ML-r²SCAN gives Fe1 Ga2 Ru1 (space group P4/mmm, no. 123) an elastic shear modulus of 83 GPa.
ML-r²SCAN gives a film of MgTl on amorphous ZrO₂ (remark: a learned potential made the glass) an unrelaxed interfacial separation energy per unit area of 1.6 J m⁻².
ML-r2SCAN+D3 predicts that a-As₁₀Sb₂₀Te₄₄Se₂₆ (remark: a learned potential made the glass) has an E_form of 0.0 eV atom⁻¹.
ML-r2SCAN+rVV10 with HSE06 band edges gives N on Te's site in TeSe2 (space group R-3m) (in the growth that favours it most) (remark: further charges may be stable) a defect formation enthalpy with the Fermi energy at midgap of 3.0 eV.
ML-r²SCAN gives In9 Mg1 Y2 (space group P4/mmm, no. 123) an intraband plasma frequency of 5.7 eV.
ML-RPBE predicts that the Ce3 Pd6 Sb5(121) surface (space group Pmmn, no. 59) has an E_ad of H using RPBE of -0.2 eV.
ML-r2SCAN+U gives Mo8 Nb2 O45 Rb8 U6 (space group Im-3m, no. 229) an electron effective mass m* of 2.1 m_e.
ML-r²SCAN predicts that a-(SiO₂)₀.₇₂₁(Y₂O₃)₀.₀₉₃(TiO₂)₀.₁₈₆ (remark: a learned potential made the glass) has a static dielectric constant of 8.